Machine-learning estimates, not calculations

formula	functional	remark	result
TiSe(10-10) [P63/mmc]/BaTiO3(110) [P4mm] interface	estimated r2SCAN+rVV10	this method failed a lab check: work of separation	separation work 1.31 J m-2
P41212 SiO2(001) on Pm-3m Ca3BiN(100)	estimated r2SCAN+rVV10	-	separation work 3.23 J m-2
Pd3B(110) [Pnma]/AuSn4(110) [Ccce] interface	estimated r2SCAN+rVV10	-	separation work 2.47 J m-2
MnAs(10-10) [P63/mmc]/Ti(10-10) [P63/mmc] interface	estimated r2SCAN+rVV10	-	separation work 3.34 J m-2
Im-3m Nb(110) on I4/mmm Bi2O2Te(101)	estimated r2SCAN+rVV10	this method failed a lab check: work of separation	separation work 3.25 J m-2
Fm-3m Co2MnSi(111) on Pm-3m PdCu3(111)	estimated r2SCAN+rVV10	-	separation work 3.3 J m-2
Ti2AlC(0001) [P63/mmc]/TbMg(100) [Pm-3m] interface	estimated r2SCAN+rVV10	-	separation work 2.93 J m-2
RbAgO(110) [I4/mmm]/NaTmS2(10-14) [R-3m] interface	estimated r2SCAN+rVV10	-	separation work 0.57 J m-2
Pt(100) [Fm-3m]/SrMg2Bi2(10-11) [P-3m1] interface	estimated r2SCAN+rVV10	this method failed a lab check: work of separation	separation work 2.54 J m-2
GaAs(100) [F-43m]/BiOCl(001) [P4/nmm] interface	estimated r2SCAN+rVV10	-	separation work 0.45 J m-2
La(001) coating on SrO(001)	estimated r2SCAN+rVV10	this method failed a lab check: a work of adhesion's change between two substrates	ideal work of separation (W_sep) 0.95 J m-2
InSb(110) [F-43m]/HoN(100) [Fm-3m] interface	estimated r2SCAN+rVV10	-	separation work 0.55 J m-2